Surrogate-model predictions

Task: estimate the estimated r2SCAN result for the +2 state of interstitially diffusing Sn in α-Al2O3.
Answer: migration barrier 2.63 eV

Task: estimate the estimated r2SCAN result for Ni atom at an interstitial site with charge +2 in SiC in F-43m (3C).
Answer: migration enthalpy 2.84 eV

Task: estimate the surrogate HSE06 result for the Cd_Hf-Na_i pair in polar orthorhombic HfO2.
Answer: energy gain upon Cd_Hf(-2) + Na_i(-1) → Cd_Hf–Na_i(-3) 0.38 eV

Q: What does surrogate HSE06 give for a nearest-neighbor pair of a Mn atom at an interstitial site and a Ga vacancy in zinc-blende GaAs?
A: The binding energy (Fermi level at the valence band's top) is 1.7 eV.

Q: What does ML-HSE06 give for the 1NN complex of S on the O sublattice with an interstitial Na atom in Hf0.5Zr0.5O2 in hafnia's polar orthorhombic form, with Hf and Zr in alternate (001) planes?
A: The binding energy (positive if they attract) (between neutral defects) is 0.24 eV.

Q: What does surrogate HSE06 give for the nearest-neighbour configuration of an interstitial Fe atom and Mn at an interstitial site in monoclinic ZrO2 (remark: shallow levels aren't counted)?
A: The +4/+3 level, VBM-referenced is 1.86 eV.

Task: estimate the ML-estimated HSE06 result for Cl on O's site next to Te on O's site in β-Ga2O3 (remark: shallow levels aren't counted).
Answer: distance of the +5/+3 level below the conduction band 3.56 eV